* Pnma GeSe(100) on Immm CsO(011): ML-r²SCAN+rVV10 with HSE06 band edges valence band step from CsO to GeSe -0.44 eV
* cubic SrO(100)/tetragonal BaTe3(001) heterojunction: ML-r²SCAN+rVV10 with HSE06 band edges valence band step from BaTe3 to SrO 0.33 eV
* rhombohedral RbNdS2(10-14)/tetragonal AlInP2(112) [zincblende (110)] heterojunction: ML-r²SCAN+rVV10 with HSE06 band edges (remark: 4f levels left out) valence band step from AlInP2 to RbNdS2 -0.87 eV
* orthorhombic BiGaO3(100)/tetragonal Ca4Sb2O(001) heterojunction: ML-r²SCAN+rVV10 with HSE06 band edges valence band step from Ca4Sb2O to BiGaO3 -2.71 eV
* Fd-3m C(111) on P-3m1 Ge2Sb2Te5(0001): ML-r²SCAN+rVV10 with HSE06 band edges valence band step from Ge2Sb2Te5 to C -1.33 eV
* C2/c Y2GeO5(20-1) on C2/c BiO2(100): ML-r²SCAN+rVV10 with HSE06 band edges valence band step from BiO2 to Y2GeO5 -0.38 eV
* I-42d CaGeN2(001) on Fm-3m SnTe(100): ML-r²SCAN+rVV10 with HSE06 band edges valence band step from SnTe to CaGeN2 -1.91 eV
* tetragonal AgGaTe2(101)/hexagonal In2Se3(10-10) heterojunction: ML-r²SCAN+rVV10 with HSE06 band edges valence band step from In2Se3 to AgGaTe2 0.79 eV
* tetragonal CuBS2(101)/orthorhombic MgGeN2(120) heterojunction: ML-r²SCAN+rVV10 with HSE06 band edges valence band step from MgGeN2 to CuBS2 1.21 eV
* tetragonal MgF2(110)/tetragonal LaSF(001) heterojunction: ML-r²SCAN+rVV10 with HSE06 band edges valence band step from LaSF to MgF2 -4.12 eV
* P42/mnm GeO2(110) on Pm-3m CsAu(110): ML-r²SCAN+rVV10 with HSE06 band edges valence band step from CsAu to GeO2 -3.50 eV
* monoclinic Y2GeO5(10-1)/tetragonal BaHBr(001) heterojunction: ML-r²SCAN+rVV10 with HSE06 band edges valence band step from BaHBr to Y2GeO5 -1.87 eV
* trigonal ZrSe2(0001)/rhombohedral RbLuSe2(10-11) heterojunction: ML-r²SCAN+rVV10 with HSE06 band edges valence band step from RbLuSe2 to ZrSe2 -0.34 eV
* cubic NaI(110)/monoclinic HfSe3(101) heterojunction: ML-r²SCAN+rVV10 with HSE06 band edges valence band step from HfSe3 to NaI -1.20 eV
* rhombohedral Ba3Nb2O8(01-15)/cubic InP(100) heterojunction: ML-r²SCAN+rVV10 with HSE06 band edges valence band step from InP to Ba3Nb2O8 -3.23 eV
* trigonal SrZn2P2(0001)/tetragonal MgF2(100) heterojunction: ML-r²SCAN+rVV10 with HSE06 band edges valence band step from MgF2 to SrZn2P2 6.76 eV